Estimates from a network trained on simulations for known or invented materials (not simulated directly)

Ca2NiTaO6 (space group I4/m), (100) slab; ML-r²SCAN; γ_surf 1.20 J/m2
DySc2Nb3N6 (space group P63/mcm), (11-20) slab; ML-r²SCAN; γ_surf 2.37 J/m2
Nb4Ni4Ge7 (space group C2/m), (010) slab; ML-r²SCAN; γ_surf 1.50 J/m2
PtAg2Se (space group Cmcm), (530) slab; ML-r²SCAN; γ_surf 0.61 J/m2
NaGdHfSe4 (space group P21/m), (001) slab; ML-r²SCAN; γ_surf 0.25 J/m2
Sc6AlAsSO2 (space group P4/m), (100) slab; ML-r²SCAN; γ_surf 1.15 J/m2
W2Tc2H3 (space group Pbam), (110) slab; ML-r²SCAN; γ_surf 2.43 J/m2
Cs4Ga3AlTe8 (space group Cc), (001) surface; ML-r2SCAN+rVV10; γ_surf 0.26 J/m2
HfSbBi2 (space group P6/mmm), (20-21) surface; ML-r2SCAN+rVV10; γ_surf 0.51 J/m2
RbTlSiSe2S (space group C2/m), (001) slab; ML-r2SCAN+rVV10; γ_surf 0.22 J/m2
LiTi3N4 (space group C2/m), (100) surface; ML-r²SCAN; γ_surf 1.31 J/m2
Rb6PdSi4Cl24 (space group C2/m), (40-1) slab; ML-r2SCAN+rVV10; γ_surf 0.15 J/m2
chromium tetraboride (CrB4) (space group Immm), (001) slab; ML-r²SCAN; γ_surf 3.17 J/m2
NdSmFe2O6 (space group R32), (10-17) slab; ML-r²SCAN; γ_surf 1.27 J/m2
lanthanum indium oxide (LaInO3) (space group Pnma), (100) slab; ML-r2SCAN+rVV10; γ_surf 1.39 J/m2
BaY5In2BiSbTe2 (space group Pmm2), (312) slab; ML-r²SCAN; γ_surf 0.66 J/m2